Estimates for ideal, clean interfaces

[ML-predicted r2SCAN+rVV10] Fm-3m Pd(100) on I4/mmm Gd2BiO2(101): work of separation = 2.4 J/m²
[ML-predicted r2SCAN+rVV10] titanium carbide (100) deposited on Bi2Te2Se(0001) (remark: this method failed a lab check: work of separation): work of separation = 0.4 J/m²
[ML-predicted r2SCAN+rVV10] gallium phosphide (111)A deposited on germanium selenide (100): work of separation = 0.7 J/m²
[ML-predicted r2SCAN+rVV10] SrNbO3(010) deposited on strontium stannate (010) (remark: this method failed a lab check: work of separation): work of separation = 3.3 J/m²
[ML-predicted r2SCAN+rVV10] titanium diboride (0001) deposited on Ir4Si5(001): work of separation = 5.1 J/m²
[ML-predicted r2SCAN+rVV10] ThNi2(10-11) deposited on strontium carbonate (101) (remark: this method failed a lab check: work of separation): work of separation = 1 J/m²
[ML-predicted r2SCAN+rVV10] MgCu2(110) deposited on silver oxide (100) (remark: this method failed a lab check: work of separation): work of separation = 3.3 J/m²
[ML-predicted r2SCAN+rVV10] Ni(001) on NbB(010) (CrB structure) (remark: this method has passed no lab check, and failed one on pairs that react): work of separation = 4.7 J/m²
[ML-predicted r2SCAN+rVV10] titanium ditelluride (0001) deposited on MnIr(112): work of separation = 1.5 J/m²
[ML-predicted r2SCAN+rVV10] niobium(110) deposited on nickel subsulfide (01-12): work of separation = 3.5 J/m²
[ML-predicted r2SCAN+rVV10] CuAl(11-2) deposited on ThGe(100): work of separation = 2 J/m²
[ML-predicted r2SCAN+rVV10] dizirconium silicide (101) deposited on potassium chloride (100) (remark: this method failed a lab check: work of separation): work of separation = 0.7 J/m²
[ML-predicted r2SCAN+rVV10] CuAu(101) in contact with β-silicon nitride-type silicon nitride (0001) (remark: this method failed its lab check): work of separation = 1.3 J/m²
[ML-predicted r2SCAN+rVV10] P63/mmc WS2(0001) on Fm-3m Ar(111): work of separation = 0.1 J/m²
[ML-predicted r2SCAN+rVV10] CuAu(101) in contact with niobium pentoxide (110) (remark: this method failed a lab check: a work of adhesion's change between two substrates): work of separation = 0.8 J/m²
[ML-predicted r2SCAN+rVV10] AgMg(110) in contact with SnO2-terminated barium stannate (001) (remark: this method failed a lab check: a work of adhesion's change between two substrates): work of separation = 2.1 J/m²
[ML-predicted r2SCAN+rVV10] YIr2(111) deposited on tantalum disilicide (0001): work of separation = 4 J/m²
[ML-predicted r2SCAN+rVV10] Ca5P3O12F(0001) deposited on indium antimonide (111)A: work of separation = 0.6 J/m²
[ML-predicted r2SCAN+rVV10] P6222 NbGe2(10-10) on P-3m1 Pr2O2Se(0001) (remark: this method failed a lab check: work of separation): work of separation = 1.4 J/m²
[ML-predicted r2SCAN+rVV10] magnesium pyrovanadate (001) deposited on aluminum antimonide (110): work of separation = 0.7 J/m²
[ML-predicted r2SCAN+rVV10] tantalum trisulfide (10-2) deposited on titanium monoselenide (10-10): work of separation = 0.9 J/m²
[ML-predicted r2SCAN+rVV10] tantalum carbide (100) deposited on Ca2PI(10-14) (remark: this method failed a lab check: work of separation): work of separation = 0.7 J/m²
[ML-predicted r2SCAN+rVV10] P-3m1 PtS2(0001) on Pm-3m BaZrO3(100): work of separation = 0.5 J/m²
[ML-predicted r2SCAN+rVV10] Ta2Te3(20-1) deposited on tantalum diantimonide (001): work of separation = 1.2 J/m²